Machine-learning estimates, not calculations

a film of PtSn2(111) on TiIr3(100) was studied in surrogate r2SCAN+rVV10, where its work of separation equals 2.91 J/m2.

Within surrogate r2SCAN+rVV10, a film of CaH2(100) on AlF3(01-12) is found to have a work of separation of 1.28 J/m2.

Within surrogate r2SCAN+rVV10, Fm-3m DyH2(110) on Pca21 HfO2(100) (remark: this method failed a lab check: work of separation) is found to have a work of separation of 1.55 J/m2.

Within surrogate r2SCAN+rVV10, a film of Cu3Au(110) on Ni2B(211) is found to have a work of separation of 3.51 J/m2.

Within surrogate r2SCAN+rVV10, Fddd TiGe2(010) on I4/mmm Ca2ZnN2(001) (remark: this method failed a lab check: work of separation) is found to have a work of separation of 0.94 J/m2.

Within surrogate r2SCAN+rVV10, a film of Tb(10-10) on La2O2Te(101) (remark: this method failed a lab check: work of separation) is found to have a work of separation of 1.18 J/m2.

Within surrogate r2SCAN+rVV10, P63/mmc ZrNi3(0001) on P63/mmc Mg(0001) is found to have a work of separation of 2.63 J/m2.

a film of Ba2OTe(001) on rhombohedral GeTe(11-20) was studied in surrogate r2SCAN+rVV10, where its work of separation equals 0.38 J/m2.

Within surrogate r2SCAN+rVV10, a film of Na(110) on ZnSb2O6(100) (remark: this method failed a lab check: work of separation) is found to have a work of separation of 2.15 J/m2.

Within surrogate r2SCAN+rVV10, Pnma IrGe(011) on I4/m Nb4N5(100) is found to have a work of separation of 1.94 J/m2.

Within surrogate r2SCAN+rVV10, a film of Bi2Te2Se(0001) on MgO(100) is found to have a work of separation of 0.3 J/m2.

a film of Sb2Se3(100) on AlAs(110) was studied in surrogate r2SCAN+rVV10, where its work of separation equals 0.41 J/m2.

a film of YZn(111) on MoSi2(001) was studied in surrogate r2SCAN+rVV10, where its work of separation equals 2.93 J/m2.

a film of CoGa(110) on BaTe2(112) was studied in surrogate r2SCAN+rVV10 (remark: this method failed a lab check: work of separation), where its work of separation equals 1.13 J/m2.

Fd-3m HfMo2(110) on F-43m ZnS(110) was studied in surrogate r2SCAN+rVV10 (remark: this method failed a lab check: work of separation), where its work of separation equals 2.69 J/m2.

a film of MgPd(110) on SrMg2As2(10-11) was studied in surrogate r2SCAN+rVV10 (remark: this method failed a lab check: work of separation), where its work of separation equals 1.11 J/m2.

a film of cubic HfO2(110) on CsGeI3(11-20) was studied in surrogate r2SCAN+rVV10, where its work of separation equals 0.35 J/m2.

Zr(0001) on a CaSnO3(001) (orthorhombic perovskite type) substrate was studied in surrogate r2SCAN+rVV10 (remark: this method failed a lab check: a work of adhesion's change between two substrates), where its work of separation equals 4.68 J/m2.

Within surrogate r2SCAN+rVV10, P4/mmm CuAu(101) on P63/m LaBr3(11-20) (remark: this method failed a lab check: work of separation) is found to have a work of separation of 0.44 J/m2.

Within surrogate r2SCAN+rVV10, P63/mmc Ti3Al(0001) on R-3m Bi2Te3(0001) (remark: this method failed a lab check: work of separation) is found to have a work of separation of 2.01 J/m2.

Within surrogate r2SCAN+rVV10, P21/m ZrS3(001) on Fm-3m SnF3(100) is found to have a work of separation of 0.16 J/m2.

Within surrogate r2SCAN+rVV10, Ni(111) on an Al2SiO5(001) (andalusite type) substrate (remark: this method failed a lab check: a work of adhesion's change between two substrates) is found to have a work of separation of 1.08 J/m2.

Within surrogate r2SCAN+rVV10, a film of V3Si(110) on PdGa(110) is found to have a work of separation of 4.72 J/m2.

Within surrogate r2SCAN+rVV10, a film of CoAl(110) on Th2N2Te(101) (remark: this method failed a lab check: work of separation) is found to have a work of separation of 1.26 J/m2.

Within surrogate r2SCAN+rVV10, Cd(0001) on Ta-ended TaN(10−11) (tungsten carbide structure) (remark: this method has passed no lab check, and failed one on pairs that react) is found to have a work of separation of 2.43 J/m2.

Within surrogate r2SCAN+rVV10, Pm-3m LaPb3(111) on P-3m1 Ni2In3(0001) is found to have a work of separation of 1.44 J/m2.

a film of CoGa(111) on BaNb4O6(001) was studied in surrogate r2SCAN+rVV10, where its work of separation equals 1.97 J/m2.

Within surrogate r2SCAN+rVV10, Fm-3m Yb(110) on Fd-3m HfMo2(111) is found to have a work of separation of 2.47 J/m2.

Within surrogate r2SCAN+rVV10, Cu(001) on a Mo-terminated SrMoO3(001) (cubic perovskite type) substrate (remark: this method has passed no lab check, and failed one on pairs that react) is found to have a work of separation of 1.7 J/m2.

Within surrogate r2SCAN+rVV10, Fm-3m La(100) on Fm-3m K2Te(110) (remark: this method failed a lab check: work of separation) is found to have a work of separation of 0.61 J/m2.

Within surrogate r2SCAN+rVV10, a film of ZnGa2S4(100) on NaMgF3(010) is found to have a work of separation of 0.3 J/m2.

Within surrogate r2SCAN+rVV10, Pm-3m ZrIr3(100) on F-43m InAs(100) (remark: this method failed a lab check: work of separation) is found to have a work of separation of 3.28 J/m2.